Learned estimates of DFT results (not calculations).

Within ML-r2SCAN+rVV10, SbXe₂F₉ (Cc) (remark: without LO-TO splitting) is found to have a top zone-centre optical mode of 678 1/cm. HfSnO₄ (Pmmm) was studied in ML-r2SCAN meta-GGA (remark: without LO-TO splitting), where its top zone-centre optical mode equals 773 1/cm. Within ML-r2SCAN meta-GGA, Ba₃Mg₃Au₅F₁₅ (P3m1) (remark: without LO-TO splitting) is found to have a top zone-centre optical mode of 537 1/cm. SrCaAl7Sn8Au7 (R3) was studied in ML-r2SCAN meta-GGA (remark: without LO-TO splitting), where its top zone-centre optical mode equals 274 1/cm. La2InKO2Te2 (P-4m2) was studied in ML-r2SCAN meta-GGA (remark: without LO-TO splitting), where its top zone-centre optical mode equals 407 1/cm. Within ML-r2SCANh, Ga₄In₆BiSb₇P₂ (P1) (remark: without LO-TO splitting) is found to have a top zone-centre optical mode of 310 1/cm. Rb₂GeS₃ (P-1) was studied in ML-r2SCAN+rVV10 (remark: without LO-TO splitting), where its top zone-centre optical mode equals 442 1/cm. Within ML-r2SCAN meta-GGA, NbCo₃ (I4/mmm) (remark: without LO-TO splitting) is found to have a top zone-centre optical mode of 264 1/cm. Sr7Pd2Ru2S19 (R3m) was studied in ML-r2SCAN meta-GGA (remark: without LO-TO splitting), where its top zone-centre optical mode equals 472 1/cm. Within ML-r2SCAN+rVV10, AgBiP₂S₆ (P-1) (remark: without LO-TO splitting) is found to have a top zone-centre optical mode of 594 1/cm. AgTcO₄ (silver pertechnetate) (I4₁/a) was studied in ML-HSE06 hybrid DFT (remark: without LO-TO splitting), where its top zone-centre optical mode equals 946 1/cm. Within ML-r2SCAN+U, MnP₂O₆ (manganese(II) metaphosphate) (C2/c) (remark: without LO-TO splitting) is found to have a top zone-centre optical mode of 1291 1/cm. K3Sr3GaP4 (P1) was studied in ML-r2SCAN+rVV10 (remark: without LO-TO splitting), where its top zone-centre optical mode equals 301 1/cm. Within ML-r2SCANh, La₃P₂F₃ (C2/m) (remark: without LO-TO splitting) is found to have a top zone-centre optical mode of 370 1/cm. Th2Pa2VFeS12 (P1) was studied in ML-r2SCAN+U (remark: without LO-TO splitting), where its top zone-centre optical mode equals 385 1/cm. Within ML-r2SCAN meta-GGA, Ni₅CoS₄ (C2) (remark: without LO-TO splitting) is found to have a top zone-centre optical mode of 387 1/cm.